These calculated values have been blurred a little, so none is exact.

The approximate HSE06 data give the metastable (3+/2+) triple donor level below the conduction band for C on O's site next to Ti on Hf's site in monoclinic HfO2 (P21/c) as 3.60 eV.
With the approximate HSE06 functional, the (2+/+) double donor level below the conduction band for Ga-site Ti complexed with Ga-site Li (TiGa–LiGa) in beta-gallium(III) oxide works out to 3.91 eV.
The approximate r2SCAN functional places the electron barrier from Si into Si<sub>0.5</sub>Ge<sub>0.5</sub> for the Si<sub>0.5</sub>Ge<sub>0.5</sub>/Si(110) heterointerface (remark: the alloy is an ordered stand-in) at 0.0 eV.
For the binding energy E<sub>b</sub> (neutral pair from neutral constituents, isolated defects minus complex) for Hf-site Sr complexed with Hf-site Nb (SrHf–NbHf) in monoclinic hafnia (remark: the host may rearrange around Sr_Hf(0)), the approximate HSE06 value is about 3.4 eV.
For P on Si's site next to interstitial Ni in diamond cubic Si (Fd-3m), the approximate HSE06 binding energy E<sub>b</sub> (neutral pair from neutral constituents, isolated defects minus complex) is about 0.17 eV.
The migration energy (E<sub>m</sub>) for three-dimensional transport obtained with approximate r2SCAN for Zr migration by the interstitial mechanism in Y3Al5O12 (Ia-3d, garnet, charge +2) (remark: At the highest saddle the closed shell isn't the lowest electronic state; If the spin changes on the way, to 2 unpaired electrons, the barrier in r2SCAN could be as low as 1.94 eV; If the spin changes on the way, to 2 unpaired electrons, the barrier in HSE06 could be as low as 2.12 eV) is 2.45 eV.
This section concerns Zr migration by the interstitial mechanism in AlAs (F-43m, zinc-blende, charge +1, unpaired electrons: 3) (remark: If the spin changes on the way, to 1 unpaired electrons, the barrier in r2SCAN could be as low as 1.82 eV), whose migration energy (E<sub>m</sub>) for three-dimensional transport in approximate r2SCAN is about 2.22 eV.
The impurity energy in bulk Si<sub>0.5</sub>Ge<sub>0.5</sub> relative to bulk silicon for substitutional Sn on Ge or Si sites at the Si<sub>0.5</sub>Ge<sub>0.5</sub>/Si(001) interface (1.69×10¹⁴ atoms/cm²) (remark: the alloy is an ordered stand-in), according to approximate r2SCAN, is -0.08 eV.
For F migration by the interstitial mechanism in SiC (P63mc, 4H, charge -1), we find the approximate r2SCAN migration barrier ΔE<sub>m</sub> in all three dimensions (upper limit) to be 3.60 eV.
